Calculated results with some random noise added

α-quartz GeO2, V(O)-mediated F(O) diffusion, +1 charge state by approximate HSE06 → three-dimensional migration energy 3.8 eV